Surrogate-model predictions

Rb2S3(010) with a CuSe2(010) overlayer was studied in ML-r2SCAN+rVV10 (remark: this method failed a lab check: work of separation), where its ideal work of separation equals 0.4 J/m².

the OsB2(210)–Rh(111) interface was studied in ML-r2SCAN+rVV10 (remark: this method has passed no lab check, and failed one on pairs that react), where its ideal work of separation equals 4.15 J/m².